Approximate values from a learned model (not first-principles results)

[an ML model of a dielectric-dependent hybrid + SOC] potassium tantalate–lead metastannate heterointerface, coherently strained to (001)-oriented AcScTe3 (remark: this method failed a lab check): VBO (KTaO3 − PbSnO3) = -0.44 eV
[an ML model of a dielectric-dependent hybrid + SOC] BiLuO3–BaxPb1−xZrO3 (x = 0.5) heterointerface, coherently strained to (001)-oriented La0.5Bi0.5In0.5Y0.5O3 (remark: this method failed a lab check): VBO (BiLuO3 − Ba0.5Pb0.5ZrO3) = 0.38 eV
[an ML model of a dielectric-dependent hybrid + SOC] LaAlxSc1−xO3 (x = 0.25)–BaHfxSn1−xO3 (x = 0.5) heterointerface, coherently strained to (001)-oriented Ba0.5Sr0.5HfO3 (remark: this method failed a lab check): VBO (LaAl0.25Sc0.75O3 − BaHf0.5Sn0.5O3) = 0.54 eV
[an ML model of a dielectric-dependent hybrid + SOC] LaGaxSc1−xO3 (x = 0.75)–Ba0.5Sr0.5Sn0.75Ge0.25O3 heterointerface, coherently strained to (001)-oriented LaGaO3 (remark: this method failed a lab check): VBO (LaGa0.75Sc0.25O3 − Ba0.5Sr0.5Sn0.75Ge0.25O3) = 0.48 eV
[an ML model of a dielectric-dependent hybrid + SOC] β-Al0.25In0.25Ga1.5O3–β-AlInxGa1−xO3 (x = 0.25) heterointerface, coherently strained to (−201)-oriented β-Al0.5Ga1.5O3 (remark: this method failed a lab check): VBO (β-Al0.25In0.25Ga1.5O3 − β-AlIn0.25Ga0.75O3) = 0.18 eV
[an ML model of a dielectric-dependent hybrid + SOC] potassium niobate–PbSnxTi1−xO3 (x = 0.25) heterointerface, coherently strained to (001)-oriented AgTa0.25Nb0.75O3 (remark: this method failed a lab check): VBO (KNbO3 − PbSn0.25Ti0.75O3) = -0.94 eV
[an ML model of a dielectric-dependent hybrid + SOC] β-AlxIn1−xGaO3 (x = 0.75)–β-(AlxGa1−x)2O3 (x = 0.375) heterointerface, coherently strained to (010)-oriented β-Al0.25Ga1.75O3 (remark: this method failed a lab check): VBO (β-Al0.75In0.25GaO3 − β-Al0.75Ga1.25O3) = 0.00 eV
[an ML model of a dielectric-dependent hybrid + SOC] YAlxLu1−xO3 (x = 0.25)–calcium hafnate heterointerface, coherently strained to (001)-oriented CaHfO3 (remark: this method failed a lab check): VBO (YAl0.25Lu0.75O3 − CaHfO3) = 0.91 eV